Estimates, from a fitted model

# ML-estimated E_g [eV]; ML-estimated bulk modulus B [GPa]; ML-estimated total thermal conductivity [W m⁻¹ K⁻¹]; ML-estimated ΔH_f [eV/atom]
Ba₂NiW₀.₈S₀.₂O₆ | 3.14 139 2.9 -2.58
TaSe₂I₂ (P-1, #2) | 1.14 24.1 1.3 -0.61
CsSn₀.₁Ge₀.₉Br₃ | 2.36 14.1 0.43 -1.29
NiEu₂SrS₅ | 0.99 67 1.6 -1.78
Cd₀.₉₉₉₁V₀.₀₀₀₉Se | 1.76 53 7.0 -0.74
Ag₁.₂Li₀.₈BeSnS₄ | 2.36 57 1.0 -0.75
Nd₆MgGe₂S₁₄ | 2.59 65 1.0 -1.82
Sr₀.₇₅Eu₀.₂₅O | 2.30 97 3.1 -3.13
Zn₀.₈₈S₀.₈₅Ga₀.₁₅P₀.₁₂ | 2.71 74 3.4 -0.94
Ca3P3O10F | 7.76 83 1.8 -3.16
Mg₀.₈₆Mn₀.₁₄SiN₂ | 4.27 181 12 -1.36
YKSe₂ | 3.27 39.5 3.2 -2.02
Sr2Sc2Se3O2 | 2.52 63 2.0 -2.72
NaSb₃As₂S₈ | 1.77 24.4 0.77 -0.38
Ag₃Y₂RbSe₅ | 1.81 46.5 0.69 -1.27
AuZnTlS₂ | 2.05 37.3 0.8 -0.47